{"formula": "BiAlTe", "sg": "Pnma", "xc": "ML-r2SCAN+rVV10", "estimated volume deformation potential of the band gap aV [eV]": 2.3}
{"formula": "Al2Sc3CaRb3Se10", "sg": "P1", "xc": "ML-r²SCAN", "estimated volume deformation potential of the band gap aV [eV]": 1.2}
{"formula": "LaPrO2F2", "sg": "I222", "xc": "ML-r²SCAN", "remark": "4f levels left out", "estimated volume deformation potential of the band gap aV [eV]": -1.9}
{"formula": "AsAuCr2Se4", "sg": "Pbca", "xc": "ML-r²SCAN", "estimated volume deformation potential of the band gap aV [eV]": 1.1}